According to ML-r2SCAN, CuMoTc2 (No. 225) has a resistivity at 300 K of 20.7 μΩ cm.

At the ML-r2SCAN level, Zr$_{2}$VSi$_{2}$ (P4/mbm) shows a resistivity at 300 K of 41.7 μΩ cm.

According to ML-r2SCAN, LaRh$_{2}$B$_{2}$C (I4/mmm) has a resistivity at 300 K of 14.0 μΩ cm.

According to ML-r2SCAN, U$_{2}$TiC$_{2}$ (C2) has a resistivity at 300 K of 91 μΩ cm.

At the ML-r2SCAN level, Be15Zn2Pb3Au10 (P4/nmm) shows a resistivity at 300 K of 17.1 μΩ cm.

According to ML-r2SCAN, MnAgP12Pd5 (I4/mmm) has a resistivity at 300 K of 53 μΩ cm.

At the ML-r2SCAN level, Y$_{2}$Ir$_{2}$Sn (C2/c) shows a resistivity at 300 K of 98 μΩ cm.

According to ML-r2SCAN, CaNiAs (P42/mmc) has a resistivity at 300 K of 24.3 μΩ cm.

At the ML-r2SCAN level, MnGaB (Pmmm) shows a resistivity at 300 K of 28.1 μΩ cm.

At the ML-PBEsol+SOC level, LaYAu$_{2}$ (P4/mmm) shows a resistivity at 300 K of 31.1 μΩ cm.

At the ML-r2SCAN level, KPtSn$_{2}$ (Cmcm) shows a resistivity at 300 K of 26.3 μΩ cm.

At the ML-PBEsol level, NiMnFeSe$_{3}$ (P2$_{1}$/m) shows a resistivity at 300 K of 125 μΩ cm.

At the ML-r2SCAN level, KTl3SnAs4 (P-4m2) shows a resistivity at 300 K of 112 μΩ cm.

According to ML-PBEsol, Zr$_{4}$Fe$_{6}$IrRh (P6$_{3}$/mmc) has a resistivity at 300 K of 104 μΩ cm.

According to ML-r2SCAN, LaRhW4Ge2 (P4/mmm) has a resistivity at 300 K of 58 μΩ cm.

According to ML-r2SCAN, Sc$_{3}$Ru$_{3}$CP$_{2}$ (P$\bar{6}$2m) has a resistivity at 300 K of 41.4 μΩ cm.